Calculated results with some random noise added

1. polar orthorhombic HfO2, Zr on Hf's site next to a vacancy of O: approximate HSE06 +2/+1 thermodynamic level (from VBM) 4.54 eV